Estimates, from a fitted model

Columns: ML-estimated bulk modulus [gigapascals]; ML-estimated highest phonon frequency [wavenumbers]; ML-estimated enthalpy of formation [eV/atom]; ML-estimated mean atomic volume [Å³]; ML-estimated Debye temperature [K]
Nb2O3 = 179 723 -2.6 12.10 500
Mn7PrS12 (C2/m) = 64 379 -1.0 19.05 320
BaCr6Ge6 = 91 296 -0.22 16.36 400
As2BeSn = 70 548 -0.19 21.8 350
Ta2Ge2PdS8 = 44.1 452 -0.79 20.0 240
N2Nb6O27Sr7 = 97 1174 -2.8 13.85 400
Gd0.98Zr0.02 = 37.9 119 -0.07 33.1 180
Hf2RuSn = 155 195 -0.64 18.92 270
Nb0.62Hf0.38 = 135 209 -0.05 19.57 180
Hf2SiS5 (I4/mcm) = 55 482 -1.5 21.1 280
As12Ni4Y = 112 287 -0.36 17.37 360
Ir2Mn2Ni = 193 273 -0.26 13.43 350
Br6H6O2Zr = 11.5 2556 -1.1 19.45 160
Zr3Si0.2Ge0.8C2 = 169 612 -1.0 15.05 560
Li4Pd24 = 163 286 -0.15 14.47 300
Fe2O8PbSi2 = 89 1058 -2.3 12.65 420